Estimates, from a fitted model

For each compound: ML-estimated linear thermal expansion coefficient [×10⁻⁶ K⁻¹]; ML-estimated volume per atom [Å³/atom]
BeGeAs2: 6.2, 19.59
HoRu2GeC: 8.3, 15.04
Gd(InSe2)3: 13.4, 26.1
Ba0.84Sr0.001CO3.159: 22.5, 14.89
Co3Al2Ge3O12: 7.2, 9.96
Y5B6: 8.5, 16.09
Ga4GeC4: 8.5, 13.37
Sr3Cr2Si3O12: 8.4, 11.79
Ca4Ga6Te2MoO20: 10.7, 13.51
CaCu3Ti3.57Fe0.43O12: 9.4, 10.09
Zn0.0002Fe0.0028Co1.002HO2 [Pnma]: 9.6, 7.64
SiNi0.102Co1.598: 11.8, 11.18
VAu2Cu: 14.8, 14.95
YbSiGe: 14.2, 19.55
RuW2O8: 4.5, 13.86
In1.9Ga0.1P3N6 [C2/m]: 6.7, 12.75